Estimated by a model fitted to DFT

ML-HSE predicts that a defect pair of an Ag-for-Zn substitution and an Y-for-Zn substitution (Ag_Zn–Y_Zn) in wurtzite zinc(II) oxide has a complex binding energy for neutral defects (energy cost of separating the pair) of 1.95 eV.

surrogate HSE gives O on P's site next to Ti on In's site in zinc-blende InP (F-43m) (remark: shallow levels aren't counted) a (2+/+) charge transition level above the VBM of 0.56 eV.

ML-estimated HSE gives a defect pair of an Al-for-Si substitution and the Cl interstitial (Al_Si–Cl_i) in tetragonal HfSiO4 (hafnium orthosilicate) (I4_1/amd) (remark: shallow levels aren't counted) a (-/2-) charge transition level above the VBM of 4.35 eV.

ML-estimated HSE predicts that a defect pair of a B-for-Al substitution and an In-for-Al substitution (B_Al–In_Al) in w-aluminium nitride has a complex binding energy for (B_Al–In_Al)^{•} formed from B_Al^{•} + In_Al^{×} (energy cost of separating the pair) of 0.28 eV.